Learned estimates of DFT results for possibly hypothetical materials (not calculations).

crystal; symmetry; method; reflectivity at 550 nm [%]
Hf2Au; I4/mcm, No. 140; ML-DFT-r2SCAN; 55
Zr9Si6Ni12Sn6Au2; Immm, No. 71; ML-DFT-r2SCAN; 50
Sc4Mg3Ni; P4/mmm; ML-DFT-r2SCAN; 51
YRh5SnP2; P4/mmm, No. 123; ML-DFT-r2SCAN; 59
AlRuCu2; I4/mmm; ML-DFT-r2SCAN; 55
CaAgPd2In4; Amm2, No. 38; ML-DFT-r2SCAN; 60
Y9LuPb3S7; Pmmn, No. 59; ML-DFT-r2SCAN; 36
S4PtAg3; Pmm2, No. 25; ML-DFT-r2SCAN; 31
SrIr2In2; I4/mmm, No. 139; ML-DFT-r2SCAN; 56
Hf6As2C; C2/m; ML-DFT-r2SCAN; 49
Mn2Cu4Pt3Au27; P4mm, No. 99; ML-DFT-r2SCAN; 58
ZnMg16Al12; I-43m, No. 217; ML-DFT-r2SCAN; 86
Sc4Al3In; R-3m; ML-DFT-r2SCAN; 58
Ba3O2Bi7; Cmmm, No. 65; ML-r2SCAN+rVV10; 54
Ga2CoNiSn2; R3m, No. 160; ML-DFT-r2SCAN; 50
Ti2Fe3Te; P63/mmc; ML-DFT-r2SCAN; 54
SrRu2V2; Fddd, No. 70; ML-DFT-r2SCAN; 56
HfZr5N6; Immm, No. 71; ML-DFT-r2SCAN; 92
VNi2Se3; P21/m, No. 11; ML-r2SCAN+rVV10; 43
Ca2MgIr3Ga4; P-4m2, No. 115; ML-DFT-r2SCAN; 59
YRhSn2; Cmcm, No. 63; ML-DFT-r2SCAN; 48
SrIn4SnPd9; R32, No. 155; ML-DFT-r2SCAN; 58
La3Cu4Au2; C2/m, No. 12; ML-DFT-r2SCAN; 54
Sr2In4Pd3Pt8Rh5; Amm2, No. 38; ML-DFT-r2SCAN; 62